tetragonal Ca₄Mg₂Tl₂Sb₂NCl₁₇ (P4mm, No. 99) by ML-r2SCAN+rVV10 -> mean electron effective mass 1.41 electron masses
amorphous Al/Zr/In-doped HfO₂ (12 cation % Al, 7 cation % Zr and 3 cation % In) by ML-r2SCAN with HSE06's shift (remark: a learned potential made the glass; this method failed a lab check) -> predicted Tauc gap 5.33 eV
Sb(01-12)/1L-PdSe₂ by ML-r2SCAN+rVV10 -> unrelaxed work of separation 0.36 J/m²
ZrIr₂/Ga₂AsSb(110) Schottky contact by ML-DFT-r2SCAN -> interface energy 0.69 J/m²
two-layer HgCdAsBr slab by ML-r2SCAN+rVV10 (remark: this method failed a lab check) -> work of separation 0.356 J/m²
monoclinic Gd₂WO₆ (P2₁/c, No. 14), interstitial gadolinium diffusion, ion charge: 3, path: the easiest by ML-r2SCAN on a learned potential's paths -> migration barrier 0.91 eV
tetragonal ordered Mg₀.₂Hg₀.₄Zn₀.₄Se (I-4m2, No. 119), one zinc and one magnesium atom with their lattice sites swapped, charge: 0 by ML-r2SCAN+rVV10 -> energy to exchange two nearby atoms -0.10 eV
Os(0001)–YF₃(111) (β-YF3 structure) interface by ML-r2SCAN+rVV10 with HSE06 band edges -> electron barrier 4.38 eV